Approximate values from a learned model:

cubic SnAuLa [F-43m], Va$_{\mathrm{La}}$, in the growth that favours it most | ML-r2SCAN with HSE06 band edges (remark: further charges may be stable) | formation energy ΔE$_{f}$ with the Fermi level at the center of the bandgap: 1.79 eV
Nb2Te9 [P-1], interstitial Te, in the growth that favours it most | ML-r2SCAN+rVV10 with HSE06 band edges (remark: further charges may be stable) | formation energy ΔE$_{f}$ with the Fermi level at the center of the bandgap: 0.96 eV
Mg3ZnS4 [P-43m], interstitial Mg, in the growth that favours it most | ML-r2SCAN+rVV10 with HSE06 band edges (remark: further charges may be stable) | formation energy ΔE$_{f}$ with the Fermi level at the center of the bandgap: 1.45 eV
orthorhombic HgRb$_{2}$Te$_{2}$ [Ibam], La$_{\mathrm{Hg}}$, in the growth that favours it most | ML-r2SCAN+rVV10 with HSE06 band edges (remark: further charges may be stable) | formation energy ΔE$_{f}$ with the Fermi level at the center of the bandgap: 1.29 eV